{"formula": "amorphous Ga8Si11Te50S31", "xc": "ML-r2SCAN+D3", "remark": "a learned potential made the glass", "E_form [eV per atom]": -0.2}